A: FeSb2Te4 [Pnma, No. 62] has an ML-estimated enthalpy of formation ΔH_f of -0.16 eV per atom.
A: Ba2Sn has an ML-estimated enthalpy of formation ΔH_f of -0.67 eV per atom.
A: Ta2HfH2O6 has an ML-estimated enthalpy of formation ΔH_f of -2.6 eV per atom.
A: Co7.74Nb5.26 has an ML-estimated enthalpy of formation ΔH_f of -0.18 eV per atom.